Estimated by a model fitted to DFT

## Nb₃Te(100) (Pm3̄n)/CuS₂(100) (Pa3̄) interface
ML-r2SCAN+rVV10 results
work of separation (WoS): 3.69 J m-2

## CuAl₂(101) (I4/mcm)/ZrSe₂(0001) (P3̄m1) interface
ML-r2SCAN+rVV10 results
remark: this method failed a lab check: work of separation
work of separation (WoS): 0.62 J m-2

## IrO₂(101) (P4₂/mnm)/Os(0001) (P6₃/mmc) interface
ML-r2SCAN+rVV10 results
work of separation (WoS): 3.36 J m-2

## Ru₂B₃(101̄1) (P6₃/mmc)/SnO₂(100) (P4₂/mnm) interface
ML-r2SCAN+rVV10 results
remark: this method failed a lab check: work of separation
work of separation (WoS): 2.7 J m-2

## Fm-3m TaN(100) on I4/mmm K2HgO2(001)
ML-r2SCAN+rVV10 results
remark: this method failed a lab check: work of separation
work of separation (WoS): 0.48 J m-2

## CuTe(001) (Pmmn)/TbZn(110) (Pm3̄m) interface
ML-r2SCAN+rVV10 results
work of separation (WoS): 1.54 J m-2

## ScNiSb(110) (F4̄3m)/LaLuO₃(001) (Pnma) interface
ML-r2SCAN+rVV10 results
work of separation (WoS): 2.04 J m-2

## TiAlN₂(001) (P4/mmm) [rock salt (100)]/PrMg₂(100) (Fd3̄m) interface
ML-r2SCAN+rVV10 results
work of separation (WoS): 1.69 J m-2

## Cd(101̄0) (P6₃/mmc)/SrZrO₃(110) (Pm3̄m) interface
ML-r2SCAN+rVV10 results
remark: this method failed a lab check: work of separation
work of separation (WoS): 0.62 J m-2

## Mo₃Ge(100) (Pm3̄n)/Hf₅Te₄(100) (I4/m) interface
ML-r2SCAN+rVV10 results
work of separation (WoS): 2.12 J m-2

## P6/mmm NbB2(0001) on Cmce CoGe2(110)
ML-r2SCAN+rVV10 results
work of separation (WoS): 4.26 J m-2

## Fm-3m LaS(100) on Fm-3m GdSb(100)
ML-r2SCAN+rVV10 results
work of separation (WoS): 1.28 J m-2

## LaCu₂(101̄1) (P6/mmm)/SrS(100) (Fm3̄m) interface
ML-r2SCAN+rVV10 results
remark: this method failed a lab check: work of separation
work of separation (WoS): 0.75 J m-2

## P63mc Ru7B3(0001) on P-3m1 Er2O2Se(0001)
ML-r2SCAN+rVV10 results
remark: this method failed a lab check: work of separation
work of separation (WoS): 2.14 J m-2

## MoO₂(100) (P4₂/mnm)/Ag₂O(100) (Pn3̄m) interface
ML-r2SCAN+rVV10 results
remark: this method failed a lab check: work of separation
work of separation (WoS): 2.54 J m-2

## TaN-terminated ε-TaN-type TaN(112̄1) with an Ir(111) overlayer
ML-r2SCAN+rVV10 results
remark: this method has passed no lab check, and failed one on pairs that react
interfacial cleavage energy: 3.79 J m-2

## Fm-3m Pt(100) on P6/mmm LaCu2(10-11)
ML-r2SCAN+rVV10 results
work of separation (WoS): 4.36 J m-2

## Cs₂PtCl₆(100) (Fm3̄m)/BaSe(100) (Fm3̄m) interface
ML-r2SCAN+rVV10 results
work of separation (WoS): 0.18 J m-2

## Pd₃B(001) (Pnma)/KF(100) (Fm3̄m) interface
ML-r2SCAN+rVV10 results
remark: this method failed a lab check: work of separation
work of separation (WoS): 0.41 J m-2

## Pt3Sn(111) on TaN-ended Ta2N(11−21) (ε-Fe2N structure)
ML-r2SCAN+rVV10 results
remark: this method has passed no lab check, and failed one on pairs that react
interfacial cleavage energy: 3.94 J m-2

## C(0001) (P6₃/mmc)/BN(0001) (P6₃/mmc) interface
ML-r2SCAN+rVV10 results
remark: this method failed a lab check: work of separation
work of separation (WoS): 0.44 J m-2

## YPt₂(110) (Fd3̄m)/VNi₃(101) (I4/mmm) interface
ML-r2SCAN+rVV10 results
work of separation (WoS): 4.67 J m-2

## Na(110) (Im3̄m)/Cr₃C₂(001) (Pnma) interface
ML-r2SCAN+rVV10 results
work of separation (WoS): 1.17 J m-2

## Bi₂Ti₄O₁₁(100) (C2/c)/LiOH(001) (P4/nmm) interface
ML-r2SCAN+rVV10 results
work of separation (WoS): 0.23 J m-2

## V₃Ge(100) (Pm3̄n)/PaAs(100) (Fm3̄m) interface
ML-r2SCAN+rVV10 results
work of separation (WoS): 2.65 J m-2

## Ti₃Al(0001) (P6₃/mmc)/SrCN₂(011̄2) (R3̄m) interface
ML-r2SCAN+rVV10 results
remark: this method failed a lab check: work of separation
work of separation (WoS): 1.3 J m-2

## TiB₂(0001) (P6/mmm)/Cu(110) (Fm3̄m) interface
ML-r2SCAN+rVV10 results
work of separation (WoS): 4.28 J m-2

## Ta₄AlC₃(0001) (P6₃/mmc)/CoPt(001) (P4/mmm) interface
ML-r2SCAN+rVV10 results
work of separation (WoS): 5.73 J m-2

## P63/mmc Tc(10-10) on Fm-3m ThP(100)
ML-r2SCAN+rVV10 results
work of separation (WoS): 2.88 J m-2

## Ir(110) (Fm3̄m)/Sr₂ZnN₂(110) (I4/mmm) interface
ML-r2SCAN+rVV10 results
remark: this method failed a lab check: work of separation
work of separation (WoS): 2.37 J m-2

## MoO₂(101) (P4₂/mnm)/GeO₂(101̄0) (P3₁21) interface
ML-r2SCAN+rVV10 results
remark: this method failed a lab check: work of separation
work of separation (WoS): 3.27 J m-2

## HfRu(110) (Pm3̄m)/Ag₂SiO₃(010) (P2₁2₁2₁) interface
ML-r2SCAN+rVV10 results
remark: this method failed a lab check: work of separation
work of separation (WoS): 3.36 J m-2